an ML model of the study of adsorption in HSE06 (starting from r2SCAN's structures) gives the (2-1-13) surface of Np2Zn6Si3P3 (P31m) an energy of oxygen adsorption with the Heyd–Scuseria–Ernzerhof (HSE06) functional of -1.01 eV.
an ML model of the study of adsorption in HSE06+D4 (starting from r2SCAN's structures) gives the In2SnMoO8 (110) surface (Cmmm, no. 65) a CO adsorption energy (HSE06+D4) of -0.60 eV.
an ML model of the study of adsorption in HSE06+D4 (starting from r2SCAN's structures) gives the K2U3Te4O18 (100) surface (P-1, no. 2) a CO adsorption energy (HSE06+D4) of -0.19 eV.
ML-RPBE predicts that the YSiTe3 (2-1-12) surface (P-31m, no. 162) has a ΔE_H (RPBE) of 0.77 eV.
ML-r2SCAN predicts that the (40-1) surface of CaLaY10Te12 (C2/m) has a H2O adsorption energy (r2SCAN) of -0.95 eV.
ML-RPBE gives the Ba2AgTe4 (112) surface (P-4m2, no. 115) a ΔE_N (RPBE) of 1.88 eV.
ML-r2SCAN gives the Ir3SnGa2 (100) surface (Cmcm, no. 63) a r²SCAN adsorption energy of F of -0.26 eV.
ML-r2SCAN predicts that the (001) surface of Ta5FeRe6 (Immm) has a r²SCAN adsorption energy of H of -1.05 eV.
an ML model of the study of adsorption in HSE06+D4 (starting from r2SCAN's structures) predicts that the HfPtMg2 (010) surface (Cmcm, no. 63) has a H2O adsorption energy (HSE06+D4) of -0.77 eV.
ML-RPBE gives the (0001) surface of InAsTe (R-3m) a ΔE_Cl (RPBE) of 0.90 eV.
ML-r2SCAN predicts that the (101) surface of Mg8ZnIn5 (I-4) has a r²SCAN adsorption energy of F of -2.22 eV.
an ML model of the study of adsorption in HSE06 (starting from r2SCAN's structures) gives the (110) surface of Zr2TiCo (Fm-3m) an energy of nitrogen adsorption with the Heyd–Scuseria–Ernzerhof (HSE06) functional of -3.04 eV.
ML-BEEF-vdW, on RPBE's structures gives the ScMn3Si (100) surface (Fmm2, no. 42) an adsorption energy ΔE_ads of CO calculated with the BEEF-vdW functional of -2.05 eV.
ML-r2SCAN predicts that the TiPtAl (10-11) surface (P63/mmc, no. 194) has a r²SCAN adsorption energy of S of -2.54 eV.
ML-RPBE predicts that the LaCuIrAs2 (112) surface (P4/nmm, no. 129) has a ΔE_O (RPBE) of 0.27 eV.
ML-RPBE gives the Fe4Ti3 (111) surface (I4/mmm, no. 139) a RPBE E_ad(CH3) of 0.12 eV.